Estimates for ideal, clean interfaces

At the ML-predicted r2SCAN+rVV10 level, PtSe2(0001) [P-3m1] with a NiSi(011) [Pnma] overlayer shows a work of separation W_sep of 1.01 J/m2.
At the ML-predicted r2SCAN+rVV10 level, Fm-3m Ac(111) on I4/mmm Li2CN2(101) (remark: this method failed a lab check: work of separation) shows a work of separation W_sep of 0.56 J/m2.
At the ML-predicted r2SCAN+rVV10 level, SrMg(111) [Pm-3m] with a PrB6(111) [Pm-3m] overlayer shows a work of separation W_sep of 1.74 J/m2.
At the ML-predicted r2SCAN+rVV10 level, Sb(01-15) [R-3m] with a Co2Si(101) [Pnma] overlayer shows a work of separation W_sep of 2.23 J/m2.